These calculated values have been blurred a little, so none is exact

compound	symmetry	system	method	result
C	Fd-3m	Li migration by the interstitial mechanism, diamond-cubic, charge +1	approximate DFT (r2SCAN)	migration barrier in all three dimensions 1.77 eV
germanium dioxide	P4_2/mnm, no. 136	diffusion of interstitial Ru, rutile, +2 charge state	approximate DFT (r2SCAN)	Em along [1 0 0] 2.63 eV